Calculated results with some random noise added

approximate HSE06 predicts that Y substituting for Hf as a nearest neighbour of Mg on the Hf sublattice in o-HfO2 [Pca21] (remark: the host may rearrange around Mg_Hf(+1); the host may rearrange around Y_Hf(+1)) has a binding energy (positive if they attract) (Fermi level at the host's own trapped hole's level) of 0.06 eV.